Estimated by a model fitted to DFT

[ML-predicted HSE06] diamond cubic Si (Fd-3m), 1NN complex of a single Mn interstitial with the C-on-Si substitution (remark: shallow levels aren't counted): transition level below conduction band (+1/0) = 0.3 eV
[surrogate HSE06] cubic Y2O3 (Ia-3), nearest-neighbour configuration of substitutional Hf on the Y site and one N atom in an interstitial position (remark: shallow levels aren't counted): transition level below conduction band (+2/+1) = 3.58 eV
[estimated HSE06] bixbyite In2O3, Sc on In's site next to a vacancy of In (remark: shallow levels aren't counted): charge transition level (0/-3) below the conduction band minimum = 0.47 eV
[ML-estimated HSE06] monoclinic HfO2, nearest-neighbour configuration of a single Co interstitial and the B-on-Hf substitution (remark: shallow levels aren't counted): transition level below conduction band (+3/+2) = 5.5 eV
[estimated HSE06] In0.5Ga0.5As, with In and Ga in alternate (001) planes (the real alloy is mostly random), Re occupying one In site as a nearest neighbour of the La-on-Ga substitution (remark: shallow levels aren't counted): transition level below conduction band (+1/0) = 0.12 eV
[ML-estimated HSE06] HfZrO4 (Pc), Ca_Zr-Se_O pair, an ordered alloy (remark: shallow levels aren't counted): energy of the +2/0 transition below the conduction band bottom = 3.97 eV
[ML-estimated HSE06] alpha-quartz SiO2, complex of a Ca_Si substitution and an extra, interstitial copper atom (remark: shallow levels aren't counted): 0/-1 level below the conduction band minimum = 4.94 eV